# Neural-network predictions (not first-principles results)

When CdZnSe2 [P-4m2, #115] is calculated with ML-HSE06 with spin-orbit coupling where it matters, averaged at 300 K, over all directions, the average hole effective mass (HSE06) is 0.63 m_e. We ran ML-DFT (r2SCAN) on BeRe on amorphous ZrO2 (remark: a learned potential made the glass) and found that its unrelaxed work of adhesion is 3.31 J/m2. We ran ML-DFT (r2SCAN) on Co4Au5 [I4/mmm, #139] and found that its modulus of rigidity (G) is 39.0 GPa. When one tungsten and one titanium atom with their lattice sites swapped in Ti3W6Co [P4/mmm, #123] (charge: 0) is calculated with ML-DFT (r2SCAN), the swap energy ΔE_swap for two nearby atoms is -0.11 eV. We ran ML-r2SCAN+rVV10 with HSE06 band edges on the BaF2(110)/AlGaN2(010) [wurtzite (10-10)] interface and found that its barrier height for holes going from BaF2 to AlGaN2 is -3.82 eV. We ran ML-r2SCAN with HSE06 band edges on a Ni2In3 contact to InP(110) (remark: this method failed a lab check) and found that its n-SBH is 0.39 eV. We ran ML-HSEsol on Ba3B2As4 [Pnma, #62] (remark: without LO-TO splitting) and found that its ω_max(Γ) is 887 cm⁻¹. When Zn2Si2As3P [C2] is calculated with ML-r2SCAN+rVV10, the modulus of rigidity (G) is 52 GPa. We ran ML-DFT (r2SCAN) on Na2LaAg(InO3)2 [P21/c] (temperature: 300) and found that its directionally averaged lattice thermal conductivity κ_l at 300 K for a monoisotopic composition (Peierls–Boltzmann equation, r2SCAN) is 2.73 W/(m K). We ran ML-HSE06 with spin–orbit coupling on In0.3125Ga0.6875As0.6875P0.3125/In0.5625Al0.25Ga0.1875P on GaAs(001) (remark: this method failed a lab check) and found that its barrier height for holes going from In0.3125Ga0.6875As0.6875P0.3125 to In0.5625Al0.25Ga0.1875P is 0.55 eV. We ran ML-DFT (r2SCAN) on a neutral oxygen vacancy defect in Sr3Cu4Ru2O12 [P4/mmm, #123] (μ_O at the O-rich limit) and found that its E_form is 1.59 eV. We ran ML-r2SCAN with HSE06 band edges on an oxygen vacancy defect in K3PO3S [P2_1/m, #11] (remark: further charges may be stable) and found that its (+1/0) level relative to the valence band maximum is 1.49 eV.